## monoclinic PtSe₂Br₂(101) (space group C2/m)
ML-r2SCAN+rVV10 results
surface energy σ: 0.2 J/m^2